Surrogate-model predictions

| Crystal | Space group | System | Theory | Remark | Result |
|---|---|---|---|---|---|
| gallium arsenide (GaAs) | - | sulfur-antimony pair (S_As–Sb_Ga) | ML-estimated HSE06 hybrid DFT | - | binding energy (neutral pair from neutral constituents, positive = bound) 0.37 eV |
| rhombohedral YOF | R-3m | migration of the tungsten interstitial, q = +4 | ML-r2SCAN meta-GGA | - | migration barrier 2.21 eV |
| alpha-Al₂O₃ | R-3c | scandium-titanium pair (Sc_Al–Ti_Al) | estimated HSE06 hybrid DFT | shallow levels aren't counted | acceptor level (0/-1) above E_v 6.01 eV |
| indium phosphide (InP) | - | chlorine-potassium pair (Cl_P–K_In) | ML-HSE06 hybrid DFT | - | binding energy ((Cl_P–K_In)× from Cl_P•• + K_In′′, positive = bound) 1.99 eV |